The (103) surface of orthorhombic LaBO3 was studied in ML-DFT (r2SCAN), where its ionization potential equals 5.92 eV.
PrMg(100) (Pm-3m) on RuGe(100) (P213) was studied in ML-r2SCAN+rVV10 (remark: this method failed a lab check), where its work of interfacial separation equals 3.23 J m⁻².
The Ca_{Dy} defect in cubic Dy2O3 was studied in ML-hybrid DFT (HSE06) (remark: further charges may be stable; 4f levels left out), where its (0/-1) charge transition level above the VBM equals 0.62 eV.
InPS4 (I-4, No. 82) was studied in ML-r2SCAN and r2SCAN+rVV10, where its electronic contribution to the dielectric constant equals 5.22.
SrNb2Al6Tl4Ga3Cu8 (P-4m2) was studied in ML-r2SCAN+U, where its elastic shear modulus equals 37.2 GPa.
Mg2LuSbO6 (P21/m, No. 11) (T/K = 300) was studied in ML-DFT (r2SCAN), where its lattice thermal conductivity κl in the absence of isotopic disorder equals 4.6 W/(m·K).
Within an ML model of the study of adsorption in HSE06+D4 (starting from r2SCAN's structures), the (312) surface of Fe5Cu7 (C2/m, No. 12) is found to have a F* adsorption energy ΔE_ads (hybrid DFT, HSE06+D4) of -1.04 eV.
Within ML-DFT (r2SCAN), the (11-26) surface of YPt3 (R-3m) is found to have an E_vac − EF of 4.29 eV.
Within ML-r2SCAN+rVV10 with HSE06 band edges, Pnma HfSi(110) on I-42d CuGaS2(110) (remark: this method failed a lab check) is found to have a Schottky barrier Φn of 1.05 eV.
A neutral C vacancy in HfAl8C7 (R-3m) (C-rich) was studied in ML-DFT (r2SCAN), where its formation energy E_f equals 0.68 eV.
Within an ML model of a dielectric-dependent hybrid + SOC, the LaAl0.75Sc0.25O3–BiLuO3 heterointerface, (001) orientation, at the in-plane lattice constant of K0.5Ag0.5TaO3 (remark: this method failed a lab check) is found to have a conduction band offset ΔEc (positive if lower in LaAl0.75Sc0.25O3) of -1.30 eV.
The Mg_{Na} defect in Na2S (Fm-3m, No. 225) was studied in ML-r2SCAN with HSE06 band edges (remark: further charges may be stable), where its (+1/0) charge transition level above the VBM equals 3.42 eV.
Within ML-r2SCAN with HSE06's shift, melt-quenched amorphous (In2O3)0.427(WO3)0.275(Ga2O3)0.099(SnO2)0.198 (remark: a learned potential made the glass; this method failed a lab check) is found to have a predicted Eg (Tauc) of 3.29 eV.
melt-quenched amorphous Ga23Ge32As6Se39 (at.%) was studied in an ML model of a learned potential, where its ρ equals 4.76 g/cm^3.
Within ML-DFT (r2SCAN), a Gd5Si3 contact on CdSe(0001) is found to have an interfacial energy of -1.66 J m⁻².
Within ML-PBEsol + SOC, TaGa2 (P6222, No. 180) is found to have a resistivity ρ at 300 K of 32.8 μΩ-cm.
the Al0.375Ga0.625As–In0.5625Al0.25Ga0.1875P heterointerface, (001) orientation, at the in-plane lattice constant of GaP was studied in ML-HSE06 + SOC (remark: this method failed a lab check), where its conduction band offset ΔEc (positive if lower in Al0.375Ga0.625As) equals -0.15 eV.
melt-quenched amorphous Al0.37Hf0.35Zr0.28O0.87N0.63 was studied in ML-r2SCAN+rVV10 (remark: a learned potential made the glass), where its energy of formation ΔEf equals -2.65 eV per atom.
Ca5Sb3 on 6H-SiC(000-1) was studied in ML-r2SCAN with HSE06 band edges (remark: this method failed a lab check), where its Schottky barrier Φn equals 2.15 eV.
Within ML-DFT (r2SCAN), amorphous SiO2/HfO2 with an oxide layer of 50% Gd and 50% Y (remark: a learned potential made the glass; this method failed a lab check; the HfO2 is largely crystalline) is found to have a ΔVth of -0.425 V.
Within ML-DFT (r2SCAN), SmCr2B6 (Immm, No. 71) is found to have a B0 of 218 GPa.
Within ML-DFT (r2SCAN), Mn2AlO2 (P4/mbm, No. 127) is found to have a B0 of 130 GPa.
Within ML-DFT (r2SCAN), W alloyed with N (T = 450 K) is found to have a free energy change per solute atom on segregation from the bulk to grain boundaries of -2.88 eV.
Within ML-r2SCAN+U, CoAl2O4 spinel (remark: without LO-TO splitting) is found to have a top zone-centre optical mode of 773 1/cm.
Ti12Mn18Fe2Co15Rh5 (P4/n, No. 85) was studied in ML-DFT (r2SCAN), where its Drude plasma frequency equals 2.51 eV.
Within ML-DFT (r2SCAN), a NbIr contact on Si(111) is found to have an interfacial energy of -0.05 J m⁻².
BaAs2F (Pmmn, No. 59) was studied in ML-hybrid DFT (HSE06), where its predicted VBM–CBM gap equals 0.00 eV.
Within ML-r2SCAN+rVV10, the TiN(100)/1L-Bi2Te3 junction is found to have an energy per unit area to separate the interface into unrelaxed slabs of 0.65 J m⁻².
The Li_{Zn} defect in Zn2SiO4 (P-3m1, No. 164) was studied in ML-DD-RSH-CAM (remark: further charges may be stable), where its (0/-1) charge transition level above the VBM equals 2.37 eV.
Within ML-r2SCAN+rVV10, C16H16N2O2Se (P-1) is found to have a hole effective mass mp* of 8.1 m₀.
BaNiCuSiTe4 (P31, No. 144) was studied in ML-hybrid DFT (HSE06), where its predicted VBM–CBM gap equals 1.14 eV.
Within ML-r2SCAN+rVV10, Ru4Si3(001) (Pnma) on CoPt(001) (P4/mmm) (remark: this method failed a lab check) is found to have a work of interfacial separation of 4.47 J m⁻².